Q: What does ML-r2SCAN give for Rh7Si (Fm-3m)?
A: The bulk modulus B0 is 277 GPa.

Q: What does ML-r2SCAN+rVV10 give for the ML GaTe/TaC(100) interface?
A: The unrelaxed work of adhesion is 0.56 J/m^2.

Q: What does ML-HSE06 + spin-orbit coupling give for Al0.5625Ga0.4375As/Ge on Si0.75Ge0.25(001) (remark: this method failed a lab check)?
A: The conduction band offset ΔEc (positive if lower in Al0.5625Ga0.4375As) is 0.00 eV.

Q: What does ML-r2SCAN+rVV10 with HSE06 band edges give for Ni(001) on TiO2-ended BaTiO3(001) (cubic perovskite structure)?
A: The Schottky barrier to the conduction band is 0.14 eV.

Q: What does an ML model of a dielectric-dependent hybrid + spin-orbit coupling give for the β-Ga1.75In0.25O3/β-Ga0.75Al1.25O3 heterojunction, pseudomorphic on β-AlIn0.5Ga0.5O3(010) (remark: this method failed a lab check)?
A: The valence band offset ΔEv (positive if lower in β-Al1.25Ga0.75O3) is 0.03 eV.

Q: What does ML-r2SCAN+rVV10 with HSE06 band edges give for Cmcm LaRh(001) on Pca21 HfO2(110) (remark: this method failed a lab check)?
A: The Schottky barrier to the conduction band is 1.85 eV.

Task: estimate the ML model of a dielectric-dependent hybrid + spin-orbit coupling result for the KNbO3/KSb0.25Nb0.75O3 heterojunction, pseudomorphic on PbHfO3(001) (remark: this method failed a lab check).
Answer: valence band offset ΔEv (positive if lower in KNb0.75Sb0.25O3) 0.28 eV

Task: estimate the ML-r2SCAN and HSE06 result for SrPd(SO4)2 (R-3).
Answer: low-frequency dielectric constant 9.6

Q: What does ML-r2SCAN give for a dilute C impurity in Ru (P6_3/mmc)?
A: The impurity solution energy relative to its pure element is 2.29 eV.

Task: estimate the ML-r2SCAN+rVV10 with HSE06 band edges result for a vacant Se site (VSe) in Ag2SiSe3 (Cc) (growth conditions giving the lowest defect formation energy) (remark: further charges may be stable).
Answer: ΔHf (EF = E_VBM + Eg/2) 1.22 eV

Task: estimate the ML-r2SCAN+rVV10 result for Li2Ba5Zn3O5N3Cl2 (P4mm).
Answer: predicted band gap 0.00 eV

Task: estimate the ML-HSE06 result for K3TaS4 (Pnma).
Answer: electronic part of the relative permittivity (εel) 3.50

Task: estimate the ML-r2SCAN result for crystalline ScNbC2/HfO2, with 2 O/nm² at the interface (remark: a learned potential made the glass; this method failed a lab check).
Answer: effective metal work function 3.53 eV

Q: What does ML-r2SCAN give for the (113) surface of Mn3Pd12In (P4/mmm)?
A: The γ_surf is 1.55 J/m^2.

Q: What does ML-r2SCAN+rVV10 give for amorphous Lu39Hf29Al22Ir10 oxide (remark: a learned potential made the glass)?
A: The elastic modulus (E) is 128 GPa.

Q: What does ML-r2SCAN give for Ca2MoO5(001) surface (C2)?
A: The γ_surf is 0.63 J/m^2.